Machine-learning estimates (not simulated directly):

Formula, Method, Remark, Density [g/cc]
amorphous Co69Zr14Mg11C6, ML-DFT-r2SCAN, a learned potential made the glass, 7.29